{"compound": "monoclinic barium hexaselenohypodiphosphate", "space_group": "P2₁/c", "system": "Cu(Se) defect", "method": "ML-r²SCAN+rVV10 with HSE06 band edges", "remark": "further charges may be stable", "donor level (+1/0) above Ev [eV]": 1.22}
{"compound": "cubic Mg₆ZrO₈", "space_group": "Fm3̄m", "system": "Oᵢ defect", "method": "ML-hybrid DFT (HSE06)", "remark": "further charges may be stable", "donor level (+1/0) above Ev [eV]": 1.04}
{"compound": "hexagonal aluminum nitride", "space_group": "P6₃mc", "system": "vanadium substitutional on aluminum", "method": "ML-r²SCAN with HSE06 band edges", "remark": "further charges may be stable", "donor level (+1/0) above Ev [eV]": 2.61}
{"compound": "Ga3AlN4", "space_group": "P-43m", "system": "C on N's site", "method": "ML-hybrid DFT (HSE06)", "remark": "further charges may be stable", "donor level (+1/0) above Ev [eV]": 0.40}
{"compound": "orthorhombic As₄ON₆", "space_group": "Pnnm", "system": "Nᵢ defect", "method": "ML-hybrid DFT (HSE06)", "remark": "further charges may be stable", "donor level (+1/0) above Ev [eV]": 1.31}
{"compound": "cubic hafnium nickel tin", "space_group": "F4̄3m", "system": "As(Sn) defect", "method": "ML-r²SCAN with HSE06 band edges", "remark": "further charges may be stable", "donor level (+1/0) above Ev [eV]": 0.44}
{"compound": "pyrite-type zinc peroxide", "system": "N(O) defect", "method": "ML-hybrid DFT (HSE06)", "remark": "further charges may be stable", "donor level (+1/0) above Ev [eV]": 0.55}
{"compound": "Y2Ge2O7", "space_group": "Fd-3m", "system": "F on O's site", "method": "ML-r²SCAN with HSE06 band edges", "remark": "further charges may be stable", "donor level (+1/0) above Ev [eV]": 5.01}
{"compound": "triclinic Mg₂Al₂O₅", "space_group": "P1̄", "system": "Ge(Al) defect", "method": "ML-hybrid DFT (HSE06)", "remark": "further charges may be stable", "donor level (+1/0) above Ev [eV]": 4.77}
{"compound": "monoclinic Ca₃In₂N₄", "space_group": "C2/c", "system": "N(In) defect", "method": "ML-hybrid DFT (HSE06)", "remark": "further charges may be stable", "donor level (+1/0) above Ev [eV]": 1.06}
{"compound": "PdGeS3", "space_group": "C2/m", "system": "Nd on Pd's site", "method": "ML-r²SCAN+rVV10 with HSE06 band edges", "remark": "further charges may be stable; 4f levels left out", "donor level (+1/0) above Ev [eV]": 1.89}
{"compound": "tetragonal AgIn₃P₂Se₂", "space_group": "P4̄m2", "system": "Sr(Ag) defect", "method": "ML-r²SCAN+rVV10 with HSE06 band edges", "remark": "further charges may be stable", "donor level (+1/0) above Ev [eV]": 0.92}